Estimated by a model fitted to DFT

crystal  method  remark  result
SrTe(100) on top of TiO2(100) [P42/mnm]  estimated r2SCAN+rVV10  -  work of interfacial separation 0.7 J m⁻²
CoSn2(101) on top of NaF(100)  estimated r2SCAN+rVV10  this method failed a lab check: work of separation  work of interfacial separation 0.26 J m⁻²
Mo(110) on top of RuB2(100)  estimated r2SCAN+rVV10  -  work of interfacial separation 4.99 J m⁻²
In(001) on top of V3Ge(100)  estimated r2SCAN+rVV10  -  work of interfacial separation 2.41 J m⁻²
hexagonal C(0001) on top of CsO(010)  estimated r2SCAN+rVV10  this method failed a lab check: work of separation  work of interfacial separation 0.38 J m⁻²
AlAsO4(0001) on top of K2SiF6(111)  estimated r2SCAN+rVV10  -  work of interfacial separation 0.6 J m⁻²
PmPo(100) on top of GaO2H(100)  estimated r2SCAN+rVV10  this method failed a lab check: work of separation  work of interfacial separation 1 J m⁻²
ZrRh3(111) on top of BiTaO4(010)  estimated r2SCAN+rVV10  this method failed a lab check: work of separation  work of interfacial separation 1.67 J m⁻²
KMgH3(110) on top of YSF(10-10)  estimated r2SCAN+rVV10  -  work of interfacial separation 0.69 J m⁻²
CoAl(110) on a MoN-ended MoN(11−20) substrate  estimated r2SCAN+rVV10  this method has passed no lab check, and failed one on pairs that react  work of separation (WoS) 3.28 J m⁻²
Ni2In3(01-11) on top of Nb3Sn(111)  estimated r2SCAN+rVV10  -  work of interfacial separation 2.85 J m⁻²
Mg(0001) on a NbN(110) substrate  estimated r2SCAN+rVV10  this method has passed no lab check, and failed one on pairs that react  work of separation (WoS) 2.28 J m⁻²
FeRh(100) on top of HgCdO2(100)  estimated r2SCAN+rVV10  this method failed a lab check: work of separation  work of interfacial separation 3.3 J m⁻²
TaIr3(100) on top of BaSb2O6(10-12)  estimated r2SCAN+rVV10  this method failed a lab check: work of separation  work of interfacial separation 2.62 J m⁻²
Pt(111) on top of Ru7B3(10-10)  estimated r2SCAN+rVV10  -  work of interfacial separation 4.17 J m⁻²
Cmcm Ta3N5(110) on Pmc21 InGaN2(010) [wurtzite (10-10)]  estimated r2SCAN+rVV10  -  work of interfacial separation 2.51 J m⁻²
YB12(111) on top of V6C5(0001)  estimated r2SCAN+rVV10  -  work of interfacial separation 5.64 J m⁻²
Ti3Se4(10-10) on top of MgRh2O4(110)  estimated r2SCAN+rVV10  this method failed a lab check: work of separation  work of interfacial separation 2.93 J m⁻²
MoP(10-11) on top of Si2N2O(010)  estimated r2SCAN+rVV10  this method failed a lab check: work of separation  work of interfacial separation 2.36 J m⁻²
Imm2 Cu2SnTe3(010) on I41/amd TiO2(101)  estimated r2SCAN+rVV10  this method failed a lab check: work of separation  work of interfacial separation 0.27 J m⁻²
CoGa(111) on top of Ti2AlN(0001)  estimated r2SCAN+rVV10  -  work of interfacial separation 5.12 J m⁻²
Pb3O4(100) on top of AlGaAs2(100) [zincblende (110)]  estimated r2SCAN+rVV10  -  work of interfacial separation 1.48 J m⁻²
CoSi2(111) on top of NaScO2(10-14)  estimated r2SCAN+rVV10  this method failed a lab check: work of separation  work of interfacial separation 1.01 J m⁻²
Al(111) on a Nb2C(01−12) substrate  estimated r2SCAN+rVV10  this method has passed no lab check, and failed one on pairs that react  work of separation (WoS) 3.27 J m⁻²
SrHg(111) on top of Ru(0001)  estimated r2SCAN+rVV10  -  work of interfacial separation 2.27 J m⁻²
WC(10-10) on top of CuBr(110)  estimated r2SCAN+rVV10  this method failed a lab check: work of separation  work of interfacial separation 1.25 J m⁻²
In(101) on a PtSi(111) substrate  estimated r2SCAN+rVV10  this method has passed no lab check, and failed one on pairs that react  work of separation (WoS) 1.74 J m⁻²
CrB4(101) on top of YGe3(010)  estimated r2SCAN+rVV10  -  work of interfacial separation 3.09 J m⁻²
Fm-3m LaTe(100) on Fm-3m HfN(100)  estimated r2SCAN+rVV10  -  work of interfacial separation 0.98 J m⁻²
BaWO4(112) on top of Ba2ZnSb2(011)  estimated r2SCAN+rVV10  -  work of interfacial separation 0.63 J m⁻²
K(110) on a PdSi(111) substrate  estimated r2SCAN+rVV10  this method has passed no lab check, and failed one on pairs that react  work of separation (WoS) 1.26 J m⁻²
Tb(10-11) on top of Ti5Al2C3(0001)  estimated r2SCAN+rVV10  -  work of interfacial separation 2.81 J m⁻²